compound  space group  case  theory  remark  result
CuBO₂(112̄0) slab  P6₃/mmc  from the bulk band edges  ML-HSE  -  ionization energy 5.60 eV
Pd₂Sc₅  Ibam  -  ML-r²SCAN  -  estimated VBM–CBM gap 0.00 eV
CaVPt6  P4/mmm  (001) surface  ML-r²SCAN  -  specific surface energy 1.48 J/m2
RhSb/Ge(110) contact  -  -  ML-r2SCAN with HSE06 band edges  this method failed a lab check  Schottky barrier height for electrons 0.64 eV
BaGeWO₆  P312  Cl_O center  ML-r2SCAN with HSE06 band edges  further charges may be stable  (0/+) thermodynamic transition level above the valence band edge 3.24 eV
Rh  Fm-3m  dilute Pt solute  ML-r²SCAN  -  enthalpy of solution from the pure element -0.08 eV
Ag₂PdB  P6₂22  -  ML-r²SCAN  -  Drude plasma frequency 3.95 eV
Ni₃CsRb₂O₆  P1̄  -  ML-r2SCAN+U  -  hole eff. mass 8.3 m_0